Output of a DFT surrogate for known or invented materials (not calculations)

compound, space group, case, theory, remark, IP [eV]
monoclinic RbKCrO4 (001) surface, P21/m, from the bulk band edges, ML-HSE06, -, 6.5
tetragonal NdAgOS (102) surface, P4/nmm, from the bulk band edges, ML-HSE06, 4f levels left out, 5.3
C12H10O2S2, P21/c, "(101) surface, from the bulk band edges", ML-r²SCAN, -, 5.5
tetragonal Hg2Cd2SrSe5 (100) surface, I-4m2, from the bulk band edges, ML-HSE06, -, 5.7
trigonal RbNiScCl6 (0001) surface, P312, from the bulk band edges, ML-HSE06, -, 6.5
monoclinic yttrium niobate (10-1) surface, P2/c, from the bulk band edges, ML-HSE06, -, 8.1
monoclinic Sr2PdUO6 (100) surface, C2/m, from the bulk band edges, ML-r²SCAN, -, 3.7
cubic ordered Ga0.875Al0.125As (100) surface, F-43m, from the bulk band edges, ML-r²SCAN+rVV10, -, 4.9
tetragonal NH4K5Zn4Sn5S17 (100) surface, I-4m2, from the bulk band edges, ML-HSE06, -, 5.8
hexagonal Sn2Ge4Te3Se3 (21-30) surface, P63cm, from the bulk band edges, ML-HSE06, -, 4.5
orthorhombic lanthanum yttrium oxide (210) surface, Pnma, from the bulk band edges, ML-r²SCAN, -, 5.7
rhombohedral NiCuO2 (14-50) surface, R-3, from the bulk band edges, ML-HSE06, -, 6.0
orthorhombic magnesium dihydroxide (001) surface, Pnma, from the bulk band edges, ML-r²SCAN, -, 6.1
orthorhombic aluminium selenide (010) surface, Imm2, from the bulk band edges, ML-HSE06, -, 6.3
Bi2OS2, P4/nmm, "(102) surface, from the bulk band edges", ML-HSE06, -, 5.2
orthorhombic GaSbSe3 (010) surface, Cmc21, from the bulk band edges, ML-HSE06, -, 5.6
monoclinic ordered SnSe0.25S0.75 (101) surface, Pm, from the bulk band edges, ML-r²SCAN+rVV10, -, 4.9
orthorhombic CdAlSbSe (001) surface, I212121, from the bulk band edges, ML-r²SCAN, -, 5.2
C17H9Br2NO3Zr, P-1, "(100) surface, from the bulk band edges", ML-r²SCAN+rVV10, -, 6.0
orthorhombic Rb3AsSe4 (001) surface, Pnma, from the bulk band edges, ML-r²SCAN+rVV10, -, 4.4
orthorhombic ferric oxyhydroxide (100) surface, Pnma, from the bulk band edges, ML-HSE06, -, 7.6
tetragonal K2Ba(O2)2 (109) surface, I4/mmm, from the bulk band edges, ML-r²SCAN, -, 3.0
Sr5Y2O8, Cmcm, "(041) surface, from the bulk band edges", ML-HSE06, -, 4.6
monoclinic CaLaMgFeO6 (101) surface, Pc, from the bulk band edges, ML-r²SCAN+rVV10, -, 5.2